Surrogate-model predictions

Calculations on a film of TiC(100) on La2BiO2(103) with ML-predicted r²SCAN+rVV10 yield an ideal work of separation of 1.24 J/m2.